Surrogate-model predictions

We ran ML-predicted HSE06 hybrid DFT on diffusion of interstitial Ru in rhombohedral YOF (R-3m, #166) (q=+2) and found that its migration barrier is 2.4 eV.

When the F–vacancy pair moving on the O sublattice in α-quartz SiO<sub>2</sub> (P3<sub>2</sub>21, #154) (q=+3) is calculated with ML-predicted r2SCAN meta-GGA, the migration barrier is 3.2 eV.

When diffusion of interstitial S in ordered zinc-blende SiGe (F-43m, #216) (q=+2) is calculated with ML-r2SCAN meta-GGA, the migration barrier is 1.38 eV.

When a pair made of an Ag dopant on a Si site and a S dopant on a C site in zinc-blende SiC is calculated with ML-estimated HSE06 hybrid DFT, the pair binding energy (neutral defects, positive = bound) is 4.76 eV.

When a pair made of a S dopant on a N site and a Te dopant on an O site in sinoite (Si<sub>2</sub>N<sub>2</sub>O) is calculated with surrogate HSE06 hybrid DFT, the pair binding energy (Fermi energy at the valence band edge, positive = bound) is -0.74 eV.

When a pair made of a Fe dopant on a Zr site and Fe in an interstitial position in monoclinic HfZrO<sub>4</sub> (Pc, #7) (an ordered alloy) is calculated with surrogate HSE06 hybrid DFT (remark: shallow levels aren't counted), the ε(0/+) − E<sub>v</sub> is 2.56 eV.

When a pair made of a Sr dopant on a Hf site and a Te dopant on an O site in m-HfO<sub>2</sub> is calculated with ML-predicted HSE06 hybrid DFT (remark: shallow levels aren't counted), the ε(0/2+) − E<sub>v</sub> is 1.88 eV.

We ran ML-predicted HSE06 hybrid DFT on a pair made of a Cl dopant on an O site and an O-site vacancy in MgO and found that its pair binding energy (neutral defects, positive = bound) is 0.31 eV.

When a pair made of F in an interstitial position and the N self-interstitial in GaN is calculated with estimated HSE06 hybrid DFT (remark: shallow levels aren't counted), the ε(2−/−) − E<sub>v</sub> is 3.03 eV.

When a pair made of a Sn dopant on a Ga site and Cr in an interstitial position in GaSb is calculated with ML-predicted HSE06 hybrid DFT (remark: shallow levels aren't counted), the ε(+/2+) − E<sub>v</sub> is 0.18 eV.

We ran estimated HSE06 hybrid DFT on a pair made of an Ag dopant on a Ga site and Fe in an interstitial position in GaP and found that its pair binding energy ((Ag<sub>Ga</sub>-Fe<sub>i</sub>)<sup>0</sup> formed from Ag<sub>Ga</sub><sup>-</sup> + Fe<sub>i</sub><sup>+</sup>, positive = bound) is 0.85 eV.

We ran estimated HSE06 hybrid DFT on a pair made of a P dopant on a Zr site and C in an interstitial position in monoclinic ZrO<sub>2</sub> (P2<sub>1</sub>/c, #14) (remark: shallow levels aren't counted) and found that its ε(−/+) − E<sub>v</sub> is 3.41 eV.

We ran ML-predicted HSE06 hybrid DFT on a pair made of a Mg dopant on an Y site and Li in an interstitial position in cubic Y<sub>2</sub>O<sub>3</sub> (Ia-3, #206) (remark: shallow levels aren't counted) and found that its ε(0/+) − E<sub>v</sub> is 0.65 eV.

When diffusion of interstitial S in fluorite-type CaF<sub>2</sub> (Fm-3m, #225) (q=0) is calculated with ML-r2SCAN meta-GGA, the migration barrier is 0.76 eV.

When the Pt–vacancy pair moving on the Ag sublattice in Ag is calculated with ML-predicted r2SCAN meta-GGA, the migration barrier is 0.91 eV.

We ran ML-predicted HSE06 hybrid DFT on P on Si's site next to interstitial vanadium (V, which isn't a vacancy) in HfSiO4 (I41/amd) (remark: shallow levels aren't counted) and found that its E<sub>c</sub> − ε(4−/2−) is 0.91 eV.

When a pair made of a S dopant on an O site and Ni in an interstitial position in α-quartz GeO<sub>2</sub> is calculated with ML-HSE06 hybrid DFT, the pair binding energy ((S<sub>O</sub>-Ni<sub>i</sub>)<sup>3+</sup> formed from S<sub>O</sub><sup>+</sup> + Ni<sub>i</sub><sup>2+</sup>, positive = bound) is -1.02 eV.

When a pair made of a Hf dopant on a Ga site and the As self-interstitial in GaAs is calculated with surrogate HSE06 hybrid DFT, the pair binding energy ((Hf<sub>Ga</sub>-As<sub>i</sub>)<sup>0</sup> formed from Hf<sub>Ga</sub><sup>+</sup> + As<sub>i</sub><sup>-</sup>, positive = bound) is 0.91 eV.

We ran estimated HSE06 hybrid DFT on a pair made of an In dopant on a W site and a P dopant on a Se site in 2H-WSe<sub>2</sub> (P6<sub>3</sub>/mmc, #194) (remark: shallow levels aren't counted) and found that its acceptor ionization energy (−/0) is 0.36 eV.

When La on Sr's site next to interstitial Mn in tetragonal SrTiO3 (I4/mcm) is calculated with ML-predicted HSE06 hybrid DFT (remark: shallow levels aren't counted), the E<sub>c</sub> − ε(3+/4+) is 1.86 eV.

When diffusion of interstitial F in CdTe (q=-1) is calculated with ML-predicted r2SCAN meta-GGA, the migration barrier is 0.93 eV.

When a pair made of a Na dopant on a B site and a N-site vacancy in cubic BN (F-43m, #216) is calculated with surrogate HSE06 hybrid DFT, the pair binding energy ((Na<sub>B</sub>-V<sub>N</sub>)<sup>0</sup> formed from Na<sub>B</sub><sup>-</sup> + V<sub>N</sub><sup>+</sup>, positive = bound) is 4.62 eV.

When a pair made of a S substitutional and Be in an interstitial position in Ge is calculated with ML-predicted HSE06 hybrid DFT, the pair binding energy ((S<sub>Ge</sub>-Be<sub>i</sub>)<sup>0</sup> formed from S<sub>Ge</sub><sup>0</sup> + Be<sub>i</sub><sup>0</sup>, positive = bound) is 1.43 eV.

We ran ML-r2SCAN meta-GGA on As migration by the interstitial mechanism in AlN (P63mc) (wurtzite, charge +3) and found that its migration barrier is 1.58 eV.

We ran ML-r2SCAN meta-GGA on diffusion of interstitial As in bixbyite Sc<sub>2</sub>O<sub>3</sub> (Ia-3, #206) (q=+3) and found that its migration barrier is 1.96 eV.

We ran surrogate HSE06 hybrid DFT on Ge migration by the interstitial mechanism in Cu2O (Pn-3m) (cuprite, charge +2) and found that its migration barrier is 0.74 eV.

When diffusion of interstitial Ge in β-Si<sub>3</sub>N<sub>4</sub> (P6<sub>3</sub>/m, #176) (q=+4) is calculated with estimated r2SCAN meta-GGA, the migration barrier is 0.47 eV.

When a pair made of a Ti dopant on an Al site and a Zn dopant on an Al site in theta-Al<sub>2</sub>O<sub>3</sub> is calculated with ML-estimated HSE06 hybrid DFT (remark: shallow levels aren't counted), the ε(0/+) − E<sub>v</sub> is 0.42 eV.

When a pair made of a Se dopant on a S site and a Sr dopant on a W site in 2H-WS<sub>2</sub> (P6<sub>3</sub>/mmc, #194) is calculated with ML-estimated HSE06 hybrid DFT (remark: shallow levels aren't counted), the acceptor ionization energy (−/0) is 0.5 eV.

We ran estimated HSE06 hybrid DFT on a pair made of a Se dopant on an O site and the O self-interstitial in β-Ga<sub>2</sub>O<sub>3</sub> and found that its pair binding energy ((Se<sub>O</sub>-O<sub>i</sub>)<sup>5+</sup> formed from Se<sub>O</sub><sup>4+</sup> + O<sub>i</sub><sup>+</sup>, positive = bound) is 0.71 eV.

We ran surrogate HSE06 hybrid DFT on a pair made of Cl in an interstitial position and K in an interstitial position in Si and found that its pair binding energy ((Cl<sub>i</sub>-K<sub>i</sub>)<sup>0</sup> formed from Cl<sub>i</sub><sup>0</sup> + K<sub>i</sub><sup>+</sup> + e⁻, positive = bound) is 0.57 eV.

We ran ML-predicted HSE06 hybrid DFT on a pair made of a P dopant on a Si site and a Sn dopant on a Si site in zircon (ZrSiO<sub>4</sub>) and found that its pair binding energy ((P<sub>Si</sub>-Sn<sub>Si</sub>)<sup>+</sup> formed from P<sub>Si</sub><sup>+</sup> + Sn<sub>Si</sub><sup>0</sup>, positive = bound) is 0.08 eV.